According to ML-DFT (r2SCAN), CaCu2HfSe4 in I222, No. 23 has a highest thickness coupling coefficient k_t² of 4.70 %.

At the ML-DFT (r2SCAN) level, Li2SmBO4 in I-4, No. 82 shows a highest thickness coupling coefficient k_t² of 2.72 %.

According to ML-r2SCAN+rVV10 and r2SCAN, Ag2In2TeO3 in C2, No. 5 has a highest thickness coupling coefficient k_t² of 2.71 %.

At the ML-DFT (r2SCAN) level, Ga4B6O15 in R3, No. 146 shows a highest thickness coupling coefficient k_t² of 0.49 %.

At the ML-DFT (r2SCAN) level, RbSrSiO3(OH) in P21, No. 4 shows a highest thickness coupling coefficient k_t² of 0.08 %.

At the ML-DFT (r2SCAN) level, Nb3Rh4Sb4 in I-42m, No. 121 shows a highest thickness coupling coefficient k_t² of 0.36 %.

At the ML-DFT (r2SCAN) level, SbP3O9 in Cc, No. 9 shows a highest thickness coupling coefficient k_t² of 8.30 %.

According to ML-DFT (r2SCAN), Zr3Pd4Sb4 in I-42m, No. 121 has a highest thickness coupling coefficient k_t² of 0.00 %.